A fitted model's guesses for possibly hypothetical materials (not first-principles results)

orthorhombic AsS<sub>15</sub>Sm<sub>16</sub> (space group #47), (111)-oriented surface by ML-r2SCAN+rVV10 → surface energy γ 1.0 J m-2
Ni2P on AlN(10-10) by ML-r2SCAN with HSE06 band edges (remark: this method failed a lab check) → E<sub>c</sub> − E<sub>F</sub> at the interface 2.6 eV
triclinic Ca<sub>4</sub>Ge<sub>9</sub>Mo<sub>3</sub>ScSe<sub>23</sub> (space group #2) by ML-r2SCAN+rVV10 → predicted energy gap 0.2 eV
cubic PbS(110) covered by rhombohedral Ni<sub>3</sub>Se<sub>2</sub>(10-11) by ML-r2SCAN+rVV10 (remark: this method failed a lab check) → work of separation 0.7 J m-2